Surrogate-model predictions

With estimated r2SCAN+rVV10, we obtain for Fe(110) on CdF2(111) (fluorite structure) (remark: this method failed a lab check: a work of adhesion's change between two substrates) a work of separation of 1.24 J/m².

With estimated r2SCAN+rVV10, we obtain for Fm-3m PmPo(100) on F-43m BN(110) (remark: this method failed a lab check: work of separation) a work of separation of 0.74 J/m².

Calculations on the Ni(111)–ZnO(11−20) interface with estimated r2SCAN+rVV10 (remark: this method failed a lab check: a work of adhesion's change between two substrates) yield a work of separation of 1.78 J/m².

With estimated r2SCAN+rVV10, we obtain for Pm-3m VIr3(100) on P63mc BeO(10-10) (remark: this method failed a lab check: work of separation) a work of separation of 1.73 J/m².

Calculations on Pnma Co2Si(100) on I4/mmm SrGa4(103) with estimated r2SCAN+rVV10 yield a work of separation of 3.16 J/m².

With estimated r2SCAN+rVV10, we obtain for Fm-3m TbAs(100) on Fm-3m CaF2(110) (remark: this method failed a lab check: work of separation) a work of separation of 0.61 J/m².

Calculations on Pnma TiB(210) on Pnnm CaBr2(100) with estimated r2SCAN+rVV10 (remark: this method failed a lab check: work of separation) yield a work of separation of 0.69 J/m².

Calculations on C2/c GdNbO4(010) on P63/mmc YCuO2(10-10) with estimated r2SCAN+rVV10 yield a work of separation of 1.28 J/m².

With estimated r2SCAN+rVV10, we obtain for Sn(100) on YVO4(110) (zircon structure) (remark: this method failed a lab check: a work of adhesion's change between two substrates) a work of separation of 0.44 J/m².

Calculations on the Al(001)–ZrN(001) interface with estimated r2SCAN+rVV10 (remark: this method has passed no lab check, and failed one on pairs that react) yield a work of separation of 1.84 J/m².

With estimated r2SCAN+rVV10, we obtain for P63/mmc Ti3SiC2(0001) on Pm-3m PrCd(100) a work of separation of 3.24 J/m².

Calculations on R3m MoS2(0001) on Pm-3m ScF3(110) with estimated r2SCAN+rVV10 yield a work of separation of 0.17 J/m².

Calculations on P63/mmc Tc(0001) on Fm-3m AgBr(100) with estimated r2SCAN+rVV10 (remark: this method failed a lab check: work of separation) yield a work of separation of 1.66 J/m².

Calculations on Fm-3m BaF2(110) on Pa-3 PtAs2(110) with estimated r2SCAN+rVV10 yield a work of separation of 0.44 J/m².

With estimated r2SCAN+rVV10, we obtain for I4/m Hf5Te4(110) on Fm-3m LiI(100) (remark: this method failed a lab check: work of separation) a work of separation of 0.4 J/m².

With estimated r2SCAN+rVV10, we obtain for Fm-3m ThSe(100) on Fdd2 Ba3P4(100) (remark: this method failed a lab check: work of separation) a work of separation of 0.98 J/m².